# Machine-learning estimates (not first-principles results)

Calculations on Bi₂PrO₄Cl (P4/mmm) with ML-r2SCAN yield an effective longitudinal optical phonon frequency of 44.4 meV.
With ML-r2SCAN, we obtain for NbSm₃O₄S₃ (Pna2₁) an effective longitudinal optical phonon frequency of 49.7 meV.
Calculations on Ti₂Ga₂BaO₈ (P3̄) with ML-r2SCAN yield an effective longitudinal optical phonon frequency of 49.3 meV.
Calculations on Zn3Ta6Si4O26 (P-62m) with ML-r2SCAN yield an effective longitudinal optical phonon frequency of 74.6 meV.
With ML-r2SCAN, we obtain for Sm2Ti4O11 (C2/c) an effective longitudinal optical phonon frequency of 75.8 meV.
Calculations on BaGeSe2 (Pm) with ML-r2SCAN yield an effective longitudinal optical phonon frequency of 18.2 meV.
With ML-r2SCAN+rVV10 and r2SCAN, we obtain for Ba₂GeS₅ (Cm) an effective longitudinal optical phonon frequency of 19.8 meV.
Calculations on BaMoO3(SeO3) (P21/c) with ML-r2SCAN yield an effective longitudinal optical phonon frequency of 42.7 meV.
With ML-r2SCAN, we obtain for AgYBaSeS₂ (Cmcm) an effective longitudinal optical phonon frequency of 27.6 meV.
Calculations on GaZnO₂ (Pna2₁) with ML-r2SCAN yield an effective longitudinal optical phonon frequency of 57.2 meV.
Calculations on InGaB2N4 (Pmna) with ML-r2SCAN yield an effective longitudinal optical phonon frequency of 79.7 meV.
With ML-r2SCAN, we obtain for Ag₂SAsO₄ (P1̄) an effective longitudinal optical phonon frequency of 34.6 meV.
With ML-r2SCAN, we obtain for Ba₄P₂S (Cmcm) an effective longitudinal optical phonon frequency of 24.6 meV.
With ML-r2SCAN, we obtain for SrBa₄O₅ (R3̄m) an effective longitudinal optical phonon frequency of 51.4 meV.
With ML-r2SCAN, we obtain for U₂Rb₂O₇ (C2/m) an effective longitudinal optical phonon frequency of 51.7 meV.
With ML-r2SCAN, we obtain for Y₂SrO₄ (Fd3̄m) an effective longitudinal optical phonon frequency of 66.4 meV.
Calculations on KH2PS4 (P21) with ML-r2SCAN yield an effective longitudinal optical phonon frequency of 28.3 meV.
With ML-r2SCAN, we obtain for TaLaSr₂N₄ (Pmn2₁) an effective longitudinal optical phonon frequency of 55.2 meV.
With ML-r2SCAN, we obtain for Ho₃SmS₆ (P2₁/m) an effective longitudinal optical phonon frequency of 36.7 meV.
With ML-r2SCAN+rVV10 and r2SCAN, we obtain for HfAg₃RbS₄ (P4̄3m) an effective longitudinal optical phonon frequency of 26.4 meV.
Calculations on Ba2PBr (R-3m) with ML-r2SCAN+rVV10 and r2SCAN yield an effective longitudinal optical phonon frequency of 24.2 meV.
With ML-r2SCAN, we obtain for Mg3WN4 (I-42m) an effective longitudinal optical phonon frequency of 87.2 meV.
With ML-r2SCAN, we obtain for HoYNa₂Se₄ (P4̄2₁m) an effective longitudinal optical phonon frequency of 27.3 meV.
Calculations on AuBiPrBrO₄ (P2₁/c) with ML-r2SCAN yield an effective longitudinal optical phonon frequency of 35.1 meV.